Surrogate-model predictions

With ML-r²SCAN+rVV10, we obtain for a TaB(010) (Cmcm)/WB(001) (I41/amd) stack a separation work of 7.1 J/m2.
Calculations on a NbRu(101) (P4/mmm)/Ba2In2O5(100) (Ima2) stack with ML-r²SCAN+rVV10 (remark: this method failed a lab check: work of separation) yield a separation work of 3.1 J/m2.
Calculations on a VTc(110) (Pm-3m)/Y2C(0001) (R-3m) stack with ML-r²SCAN+rVV10 yield a separation work of 3.1 J/m2.
Calculations on a Zr3Al3C5(0001) (P63/mmc)/YNi2(111) (Fd-3m) stack with ML-r²SCAN+rVV10 yield a separation work of 2.6 J/m2.